Surrogate-model predictions (not first-principles results)

| Compound | Space group | Theory | Result |
|---|---|---|---|
| CoTiW | Cmcm | ML-r²SCAN+rVV10 | modulus of elasticity 243 GPa |
| Rh7Si2Y3 | I-4m2 | ML-r²SCAN | 700–1350 nm absorption cross section per volume of a sphere in water in the small-particle limit 4.16 μm²/μm³ |
| BaCuGaZr | R3m | ML-r²SCAN | L* 74.8 |
| HfN8Nb3TiZr3 | P-4m2 | ML-r²SCAN | L* 90.4 |